Rough figures, taken from calculations and perturbed at random

1. monoclinic ZrO2 (space group P21/c), single Ge atom replacing Zr directly beside one Hf atom in place of a host Zr atom: approximate HSE06 position of the 0/-2 level above the VBM 3.47 eV
2. monoclinic HfO2, tin in place of one hafnium atom beside substitutional aluminum on the hafnium sublattice: approximate HSE06 (remark: the host may rearrange around Al_Hf–Sn_Hf(+1)) +1/0 charge-state transition energy above the VBM 0.23 eV